Surrogate-model predictions

ML-estimated r²SCAN+rVV10 gives P6422 TaSi2(10-10) on Fm-3m Ag(100) a work of separation W$_{sep}$ of 2.2 J m⁻². ML-estimated r²SCAN+rVV10 gives P-3m1 SnS2(0001) on P63/mmc Zr2N2S(0001) a work of separation W$_{sep}$ of 0.62 J m⁻². ML-estimated r²SCAN+rVV10 gives rhombohedral Ba$_{3}$Nb$_{2}$O$_{8}$(01-12) on top of double perovskite Ca$_{3}$WO$_{6}$(10-1) a work of separation W$_{sep}$ of 1.27 J m⁻². ML-estimated r²SCAN+rVV10 predicts that monoclinic NbAs$_{2}$(20-1) on top of cubic CeO$_{2}$(111) (remark: this method failed a lab check: work of separation) has a work of separation W$_{sep}$ of 1.09 J m⁻². ML-estimated r²SCAN+rVV10 gives tetragonal VNi$_{3}$(001) on top of α-Cr$_{2}$O$_{3}$(0001) (remark: this method failed a lab check: work of separation) a work of separation W$_{sep}$ of 2.86 J m⁻². ML-estimated r²SCAN+rVV10 gives orthorhombic Bi$_{2}$S$_{3}$(100) on top of half-Heusler VFeSb(110) a work of separation W$_{sep}$ of 1.45 J m⁻². ML-estimated r²SCAN+rVV10 predicts that C15 YRh$_{2}$(111) on top of cubic BeSe(110) (remark: this method failed a lab check: work of separation) has a work of separation W$_{sep}$ of 1.53 J m⁻². ML-estimated r²SCAN+rVV10 predicts that P-3m1 SrMg2Sb2(0001) on F-43m GaAs(110) has a work of separation W$_{sep}$ of 0.69 J m⁻². ML-estimated r²SCAN+rVV10 gives the B-terminated aluminium diboride-structured VB$_{2}$(0001)–Os(0001) interface (remark: this method has passed no lab check, and failed one on pairs that react) a work of separation W$_{sep}$ of 4.61 J m⁻². ML-estimated r²SCAN+rVV10 gives Pnma NiSi(001) on I4/mcm Ni2B(211) a work of separation W$_{sep}$ of 3.86 J m⁻². ML-estimated r²SCAN+rVV10 gives orthorhombic PtSi(100) on top of tetragonal TiGa$_{3}$(112) a work of separation W$_{sep}$ of 2.5 J m⁻². ML-estimated r²SCAN+rVV10 gives tetragonal Ti$_{5}$Se$_{4}$(110) on top of NaCl-type ThSe(100) a work of separation W$_{sep}$ of 0.9 J m⁻². ML-estimated r²SCAN+rVV10 gives CrB-type NiB(010) on top of rhombohedral LaCuO$_{2}$(01-12) (remark: this method failed a lab check: work of separation) a work of separation W$_{sep}$ of 1.19 J m⁻². ML-estimated r²SCAN+rVV10 predicts that tetragonal ThOSe(001) on top of cubic BaZrO$_{3}$(110) has a work of separation W$_{sep}$ of 1.11 J m⁻². ML-estimated r²SCAN+rVV10 predicts that the molybdenum disilicide-structured WSi$_{2}$(001)–Ba(110) interface (remark: this method has passed no lab check, and failed one on pairs that react) has a work of separation W$_{sep}$ of 2.32 J m⁻². ML-estimated r²SCAN+rVV10 gives hexagonal NbN(10-10) on top of tetragonal LaCuOSe(102) (remark: this method failed a lab check: work of separation) a work of separation W$_{sep}$ of 1.11 J m⁻².